# Values estimated by a neural network for materials that may not exist (not simulated directly)

We ran ML-r2SCAN+rVV10 on V(Si)× in Si₂TiN₂ (space group P3̄m1) and found that its net moment change per monovacancy (ΔM_vac) is 0.00 μB.
We ran ML-r2SCAN on Y2Sc2Si2C (space group I4/mmm) and found that its compressional wave velocity is 7.0 km/s.
We ran ML-r2SCAN on BaMo(PO₄)₂ (space group P3̄m1) and found that its E_CB2 − E_CB1 is 2.4 eV.
We ran ML-r2SCAN on V(O)× in monoclinic ZnMoO₄ and found that its net moment change per monovacancy (ΔM_vac) is 0.03 μB.
We ran ML-r2SCAN on Gd₂PtAl₆Ga₄ (space group P4mm) and found that its total density of states (TDOS) at EF is 0.22 per eV per atom.
When O on S's site in KLiCdS2 (space group P3m1) is calculated with ML-HSE06 (remark: further charges may be stable), the (0/-1) acceptor level below the conduction band is 0.0 eV.
When SiSnSe₄ (space group Imm2) is calculated with ML-r2SCAN+rVV10, the largest phonon band gap is 112 cm-1.
When ScSbO₃ (space group R3m) is calculated with ML-r2SCAN, the predicted volume deformation potential of the band gap aV is 1.1 eV.
We ran ML-r2SCAN on Ca₂Ag₃P₂ (space group Cmcm) and found that its ρ·λ is 36 ×10⁻¹⁶ Ω m².
When Nb₅Pd₂ (space group Fmmm) is calculated with ML-r2SCAN+rVV10, the reflectance at 633 nm is 65 %.
We ran ML-r2SCAN+rVV10 on MnSbSe₂ (space group P2₁/m) and found that its mean imaginary part of the interband dielectric function from 800 to 2500 nm is 16.
We ran ML-r2SCAN and r2SCAN+rVV10 on AsTeS₂ (space group P1) and found that its refraction index is 2.7.